# Properties predicted by machine learning for real and hypothetical materials (not calculations)

Mg3SiGe2P6 in P-1, no. 2, at 300 K by ML-DFT (r2SCAN) -> isotopically pure lattice thermal conductivity 8.9 W/(m K)
HfTi2S3 in P-62m, no. 189, (30-32) facet by ML-DFT (r2SCAN) -> workfunction 3.44 eV
Y9Ho6Al6Ga21Pt4 in P-3m1 by ML-DFT (PBEsol) (remark: 4f levels left out) -> predicted band gap 0.00 eV
BTaO4 in C2/c, no. 15, Ta_i by ML-DD-RSH-CAM (remark: further charges may be stable) -> ε(0/-) − E_v 5.69 eV
Sr2Hf3O8 in C2/m by ML-DD-RSH-CAM with spin-orbit coupling -> predicted band gap 7.57 eV
Ir in Fm-3m, dilute Ti solute by ML-DFT (r2SCAN) -> solution energy relative to the elemental solute -2.86 eV
Pr2Tm6Hf3W9S36 in P-6m2, no. 187 by ML-hybrid DFT (HSE06) -> high-frequency dielectric constant ε_∞ 7.92
Ag(111)/single-layer BiOI by ML-r²SCAN+rVV10 with HSE06 band edges (remark: this method failed a lab check) -> electron Schottky barrier -0.57 eV
MgTl in P4/nmm, no. 129 by ML-r²SCAN, quasi-harmonic to first order -> mean linear thermal expansion coefficient at room temperature from r2SCAN 25.5 ppm/K
a-Sn0.63W0.19Al0.18O2.1 by ML-r²SCAN+rVV10 (remark: a learned potential made the glass) -> elastic modulus 111 GPa
NaScGe2O6 in C2/c, no. 15 by ML-DFT (r2SCAN) -> static k value 10.1
NaCuNb2S4 in P3m1, no. 156, Vac_S^0, S-rich by ML-r²SCAN+rVV10 -> E_f 3.51 eV
amorphous SiO2/HfO2 stack with an oxide layer whose cations are 50% europium and 50% thallium by ML-DFT (r2SCAN) (remark: a learned potential made the glass; this method failed a lab check; the HfO2 is largely crystalline) -> gate threshold voltage shift -0.833 V
junction between GaAs0.8125Sb0.1875 and In0.25Ga0.75As grown on GaSb(110) by ML-HSE06 with spin–orbit coupling (remark: this method failed a lab check) -> valence band discontinuity ΔE_v (positive if higher in GaAs0.8125Sb0.1875) 0.15 eV
Mn7Cu7Si3Ir3 in I-4m2, no. 119 by ML-DFT (r2SCAN) -> K_0 154 GPa
TaCr2 on AlGaSb2(110) by ML-DFT (r2SCAN) -> interfacial energy per unit area (γ_int) 1.05 J m-2